Machine-learning estimates, not calculations

ML-estimated r2SCAN+rVV10 predicts that Pm-3m MgAg(110) on Fm-3m DyH2(110) has a work of separation of 1.31 J m⁻². ML-estimated r2SCAN+rVV10 gives the rhombohedral RbDyO<sub>2</sub>(0001)/cubic CsCl(100) interface a work of separation of 0.28 J m⁻². ML-estimated r2SCAN+rVV10 gives Pm-3m CoGa(110) on Fm-3m Co2FeAl(111) a work of separation of 3.35 J m⁻². ML-estimated r2SCAN+rVV10 predicts that the cubic FeNi<sub>3</sub>(111)/tetragonal Sn(100) interface has a work of separation of 2.75 J m⁻². ML-estimated r2SCAN+rVV10 gives P4/mbm V3B2(100) on Pnma Mg2SiO4(101) (remark: this method failed a lab check: work of separation) a work of separation of 2.83 J m⁻². ML-estimated r2SCAN+rVV10 gives the cubic CdSe(110)/orthorhombic Sr<sub>3</sub>GeO(100) interface a work of separation of 1.08 J m⁻². ML-estimated r2SCAN+rVV10 predicts that the orthorhombic PdGe(101)/cubic Ir<sub>3</sub>Ge<sub>7</sub>(100) interface has a work of separation of 1.92 J m⁻². ML-estimated r2SCAN+rVV10 gives the hexagonal Co(0001)/monoclinic BiVO<sub>4</sub>(11-1) interface (remark: this method failed a lab check: work of separation) a work of separation of 1.15 J m⁻². ML-estimated r2SCAN+rVV10 predicts that Fm-3m Au(111) on P6/mmm YSi2(10-11) has a work of separation of 2.08 J m⁻². ML-estimated r2SCAN+rVV10 gives the tetragonal TeO<sub>2</sub>(100)/α-Cr<sub>2</sub>O<sub>3</sub>(10-11) interface a work of separation of 0.76 J m⁻². ML-estimated r2SCAN+rVV10 gives Ti(0001) on AlPO4(10−12) (berlinite structure) (remark: this method failed a lab check: a work of adhesion's change between two substrates) a work of separation of 2.38 J m⁻². ML-estimated r2SCAN+rVV10 predicts that I4/mmm MoSi2(001) on C2/m In2Ge2O7(110) (remark: this method failed a lab check: work of separation) has a work of separation of 2.18 J m⁻². ML-estimated r2SCAN+rVV10 gives the tetragonal AgYTe<sub>2</sub>(001)/pyrochlore Gd<sub>2</sub>Ti<sub>2</sub>O<sub>7</sub>(100) interface a work of separation of 1.03 J m⁻². ML-estimated r2SCAN+rVV10 gives Fm-3m Ir(111) on Pnma SrSnO3(010) (remark: this method failed a lab check: work of separation) a work of separation of 2.14 J m⁻². ML-estimated r2SCAN+rVV10 predicts that the cubic Ir(111)/tetragonal BaTiO<sub>3</sub>(210) interface (remark: this method failed a lab check: work of separation) has a work of separation of 1.61 J m⁻². ML-estimated r2SCAN+rVV10 gives Fe(110) on ReO3(110) (rhenium trioxide structure) (remark: this method has passed no lab check, and failed one on pairs that react) a work of separation of 1.5 J m⁻². ML-estimated r2SCAN+rVV10 gives Pna21 MgSiN2(010) on R-3c CaCO3(10-14) a work of separation of 1.08 J m⁻². ML-estimated r2SCAN+rVV10 predicts that TiN(001) on top of 4H-type SiC(11−20) (remark: this method failed its lab check) has a work of separation of 2.15 J m⁻². ML-estimated r2SCAN+rVV10 predicts that the orthorhombic Nb<sub>2</sub>B<sub>3</sub>(010)/hexagonal Ti<sub>5</sub>Si<sub>3</sub>(10-11) interface has a work of separation of 4.55 J m⁻². ML-estimated r2SCAN+rVV10 predicts that the B20 PdGa(100)/tetragonal Ta<sub>4</sub>N<sub>5</sub>(001) interface has a work of separation of 1.81 J m⁻². ML-estimated r2SCAN+rVV10 gives the hexagonal Hf<sub>5</sub>Ge<sub>3</sub>(0001)/trigonal La<sub>2</sub>O<sub>2</sub>Se(0001) interface (remark: this method failed a lab check: work of separation) a work of separation of 1.76 J m⁻². ML-estimated r2SCAN+rVV10 gives the rhombohedral Y<sub>2</sub>C(0001)/hexagonal LaCu<sub>2</sub>(10-11) interface a work of separation of 1.9 J m⁻². ML-estimated r2SCAN+rVV10 gives the cubic Si(110)/tetragonal CdZnTe<sub>2</sub>(100) [zincblende (110)] interface a work of separation of 1.19 J m⁻². ML-estimated r2SCAN+rVV10 gives Pt(111) on top of LiTaO<sub>3</sub>(11−20) (remark: this method failed a lab check: a work of adhesion's change between two substrates) a work of separation of 1.33 J m⁻².